{"compound": "C2 Mg1", "space_group": "#191", "method": "ML-r2SCAN meta-GGA", "modulus of elasticity in shear [GPa]": 69}
{"compound": "Ag1 Cu6 Sc5 Y1", "space_group": "#44", "method": "ML-r2SCAN+rVV10", "modulus of elasticity in shear [GPa]": 34.6}
{"compound": "Sb4Te3S3", "space_group": "R3m", "method": "ML-r2SCAN meta-GGA", "modulus of elasticity in shear [GPa]": 15.8}
{"compound": "Cu2 O5 Y2", "space_group": "#141", "method": "ML-r2SCAN meta-GGA", "modulus of elasticity in shear [GPa]": 53}